# A fitted model's guesses

FeNa2TeSe3 [P1] by ML-r2SCAN+rVV10 → magnon band width 26 meV
ZnAs4 [P41212] by ML-r2SCAN → effective mass of the hole polaron 0.62 m_0
Y3RuMg3 [C2/m] by ML-r2SCAN → imaginary part of the interband dielectric function at 0.75 eV 52
SrRu2Sn2Pd [I4/mmm] by ML-r2SCAN → R at the reflectance dip 40.2 %
CoBa2SbO6 [P1, no. 1] by ML-r2SCAN → elastic modulus c12 80 GPa
NaAsP2O8 [C2/m, no. 12] by ML-r2SCAN → vibrational free energy F_vib at T = 50 K 93.2 meV atom⁻¹
Sc3Nb3V3Si5C2 [P4/nmm] by ML-r2SCAN → hyperbolic window width 0.000 eV
PtRb2Se2 [Cmc2_1, no. 36] by ML-r2SCAN → Froehlich coupling parameter of the electron polaron 2.51